Surrogate-model predictions

formula & symmetry & case & theory & remark & result \\
\hline
fluorite-type CaF2 & Fm-3m, #225 & diffusion of interstitial indium, 1+ charge state & ML-hybrid DFT (HSE06) & - & migration barrier 1.19 eV \\
InGaZnO4 & P2/m, #10 & (Sr(Ga)–Y(In)) defect complex, an ordered alloy & ML-hybrid DFT (HSE06) & - & binding energy (positive if they attract) (Sr_Ga(+1) + Y_In(0) → Sr_Ga–Y_In(+1)) 0.13 eV \\
alpha-quartz GeO2 & P3_121, #152 & (Al(Ge)–C(O)) defect complex & estimated hybrid DFT (HSE06) & shallow levels aren't counted & transition level above valence band (+2/+1) 1.91 eV \\
HfSiO4 & I4_1/amd, #141 & (In(Hf)–Lu(Hf)) defect complex & estimated hybrid DFT (HSE06) & - & binding energy (positive if they attract) (In_Hf(+1) + Lu_Hf(0) → In_Hf–Lu_Hf(+1)) 0.31 eV \\
h-BN & P63/mmc & Be on B's site next to interstitial Cu & ML-predicted hybrid DFT (HSE06) & - & binding energy (positive if they attract) (between neutral defects) 5.46 eV \\
β-Si3N4 & P6_3/m, #176 & (P(Si)–Sn(Si)) defect complex & estimated hybrid DFT (HSE06) & shallow levels aren't counted & transition level above valence band (-3/-5) 5.63 eV \\
zinc-blende GaP & F-43m, #216 & diffusion of the Na(Ga)-Vac(Ga) complex, 5- charge state & surrogate DFT (r2SCAN) & - & migration barrier 2.18 eV \\
wurtzite ZnO & P6_3mc, #186 & diffusion of the As(Zn)-Vac(Zn) complex, 1- charge state & ML-predicted DFT (r2SCAN) & - & migration barrier 1.89 eV \\
HfO2 & Pca2_1, #29 & complex formed by interstitial carbon and interstitial vanadium & ML-estimated hybrid DFT (HSE06) & - & binding energy (positive if they attract) (C_i(-2) + vanadium_i(+1) → C_i–vanadium_i(-1)) 1.63 eV \\
monoclinic ZrO2 & P2_1/c, #14 & (Sn(Zr)–N(i)) defect complex & ML-predicted hybrid DFT (HSE06) & - & binding energy (positive if they attract) (between neutral defects) 0.21 eV \\
fcc Ni & Fm-3m, #225 & diffusion of the F(Ni)-Vac(Ni) complex & ML-estimated DFT (r2SCAN) & - & migration barrier 1.01 eV \\
Cu2O & Pn-3m & C on O's site next to Ti on Cu's site & ML-estimated hybrid DFT (HSE06) & - & binding energy (positive if they attract) (between neutral defects) 2.07 eV \\
zinc-blende SiGe & F-43m & Na on Si's site next to interstitial H, an ordered alloy & ML-estimated hybrid DFT (HSE06) & - & binding energy (positive if they attract) (Fermi level at mid-gap) 1.3 eV \\
rhombohedral LaAlO3 & R-3c & C on Al's site next to Mo on La's site & ML-estimated hybrid DFT (HSE06) & - & binding energy (positive if they attract) (C_Al(+1) + Mo_La(0) → C_Al–Mo_La(+1)) 0.59 eV \\
tetragonal SrTiO3 & I4/mcm, #140 & diffusion of interstitial scandium, 3+ charge state & ML-estimated hybrid DFT (HSE06) & - & migration barrier 1.57 eV \\
ZrSiO4 & I41/amd & Sn migration by the interstitial mechanism, zircon-type, charge 0 & ML-DFT (r2SCAN) & - & migration barrier 0.38 eV \\
diamond-cubic Ge & Fd-3m & Ga on Ge's site next to Te on Ge's site & ML-hybrid DFT (HSE06) & - & binding energy (positive if they attract) (Ga_Ge(-1) + Te_Ge(+2) → Ga_Ge–Te_Ge(+1)) 0.83 eV \\
diamond (C) & - & (In(C)–Vac(C)) defect complex & ML-hybrid DFT (HSE06) & shallow levels aren't counted & transition level above valence band (-1/-2) 3.57 eV \\
bulk 2H-WS2 & P6_3/mmc, #194 & diffusion of interstitial palladium, 2+ charge state & estimated DFT (r2SCAN) & - & migration barrier 1.1 eV \\
α-quartz SiO2 & P3221 & Fe on Si's site next to interstitial F & ML-estimated hybrid DFT (HSE06) & - & binding energy (positive if they attract) (Fe_Si(0) + F_i(-1) → Fe_Si–F_i(-1)) 1.11 eV \\
A-La2O3 & - & (W(La)–Na(i)) defect complex & ML-estimated hybrid DFT (HSE06) & - & binding energy (positive if they attract) (Fermi level at mid-gap) 0.08 eV \\
zinc-blende InP & F-43m & W on In's site next to interstitial O & estimated hybrid DFT (HSE06) & - & binding energy (positive if they attract) (W_In(+2) + O_i(0) → W_In–O_i(+2)) 0.25 eV \\
wurtzite AlN & P63mc & Sc on Al's site next to Zr on Al's site & estimated hybrid DFT (HSE06) & - & binding energy (positive if they attract) (between neutral defects) 0.35 eV \\
beta-Ga2O3 & C2/m & Be on Ga's site next to W on Ga's site & ML-estimated hybrid DFT (HSE06) & - & binding energy (positive if they attract) (Be_Ga(-1) + W_Ga(+1) → Be_Ga–W_Ga(0)) 0.51 eV \\
zinc-blende AlAs & F-43m, #216 & diffusion of interstitial tantalum, 5+ charge state & ML-predicted DFT (r2SCAN) & - & migration barrier 2.29 eV \\
4H-SiC & P63mc & Nb on Si's site next to interstitial Mn & ML-estimated hybrid DFT (HSE06) & - & binding energy (positive if they attract) (Fermi level at the valence band's top) -0.45 eV \\
tetragonal rutile SnO2 & - & (C(O)–Ta(Sn)) defect complex & estimated hybrid DFT (HSE06) & - & binding energy (positive if they attract) (between neutral defects) 1.17 eV \\
zinc-blende ZnTe & F-43m, #216 & diffusion of interstitial hydrogen, 1+ charge state & ML-predicted hybrid DFT (HSE06) & - & migration barrier 0.53 eV \\
zinc-blende ZnSe & F-43m & B on Zn's site next to interstitial H & ML-predicted hybrid DFT (HSE06) & shallow levels aren't counted & transition level above valence band (+2/0) 1.04 eV \\
α-GaN & - & (Li(i)–Mn(i)) defect complex & ML-predicted hybrid DFT (HSE06) & - & binding energy (positive if they attract) (Li_i(+1) + Mn_i(+1) → Li_i–Mn_i(+2)) -0.14 eV \\
garnet Y3Al5O12 & Ia-3d, #230 & diffusion of interstitial tungsten, 1+ charge state & surrogate hybrid DFT (HSE06) & - & migration barrier 1.26 eV \\
sinoite (Si2N2O) & - & (Mo(Si)–Na(Si)) defect complex & ML-predicted hybrid DFT (HSE06) & - & binding energy (positive if they attract) (Fermi level at the conduction band's bottom) -1.75 eV \\